# Learned estimates of DFT results for known or invented materials

ML-r2SCAN with HSE06 band edges predicts that HfW2 on N-terminated diamond(111) (remark: this method failed a lab check) has an n-type barrier height of 2.88 eV.
ML-r2SCAN with HSE06 band edges predicts that NbSn₂/ZnO(0001) (remark: this method failed a lab check) has an n-type barrier height of -0.66 eV.
ML-r2SCAN with HSE06 band edges gives ScNi₂/4H-SiC(0001̄) (remark: this method failed a lab check) an n-type barrier height of 1.19 eV.
ML-r2SCAN with HSE06 band edges gives PdCoO₂/Si(001), with Te segregation (remark: this method failed a lab check) an n-type barrier height of 0.24 eV.
ML-r2SCAN with HSE06 band edges gives Er₃Si₅/GaN(101̄0) (remark: this method failed a lab check; 4f levels left out) an n-type barrier height of 0.66 eV.
ML-r2SCAN with HSE06 band edges predicts that Y₃Au₂/O-terminated diamond(110) (remark: this method failed a lab check) has an n-type barrier height of 3.54 eV.
ML-r2SCAN with HSE06 band edges gives VNi2 on c-BN(001) (remark: this method failed a lab check) an n-type barrier height of 3.33 eV.
ML-r2SCAN with HSE06 band edges gives Ru2P on β-Ga2O3(001) (remark: this method failed a lab check) an n-type barrier height of 0.91 eV.
ML-r2SCAN with HSE06 band edges gives La₃Se₄/3C-SiC(001) (remark: this method failed a lab check) an n-type barrier height of 0.25 eV.
ML-r2SCAN with HSE06 band edges gives Sc3FeC4 on GaN(10-10) (remark: this method failed a lab check) an n-type barrier height of 1.07 eV.
ML-r2SCAN with HSE06 band edges predicts that CoAl/6H-SiC(0001) (remark: this method failed a lab check) has an n-type barrier height of 1.09 eV.
ML-r2SCAN with HSE06 band edges gives Be/Cd₂SeTe(110) (remark: this method failed a lab check) an n-type barrier height of -0.33 eV.
ML-r2SCAN with HSE06 band edges predicts that MgIn on AlGaAs2(001) (remark: this method failed a lab check) has an n-type barrier height of 0.81 eV.
ML-r2SCAN with HSE06 band edges predicts that ErH₂/β-Ga₂O₃(100) (remark: this method failed a lab check; 4f levels left out) has an n-type barrier height of 0.02 eV.
ML-r2SCAN with HSE06 band edges gives TiSe on BP(110) (remark: this method failed a lab check) an n-type barrier height of 1.35 eV.
ML-r2SCAN with HSE06 band edges gives Ru2Si on Ge(001) (remark: this method failed a lab check) an n-type barrier height of 0.62 eV.